Estimated by a model fitted to DFT

[ML-HSE06] monoclinic HfO2 [P21/c], F_O-Nb_Hf pair: neutral-state association energy = 1.45 eV